Estimates from a network trained on simulations for possibly hypothetical materials (not first-principles results):

Task: estimate the ML-r2SCAN result for Ni<sub>2</sub>CoSn<sub>4</sub> in C2/m.
Answer: B<sub>0</sub> 104 GPa

Task: estimate the ML-r2SCAN result for the (001) surface of Hf<sub>3</sub>Ni<sub>7</sub>P<sub>4</sub> in C2/m.
Answer: surface formation energy 1.92 J m⁻²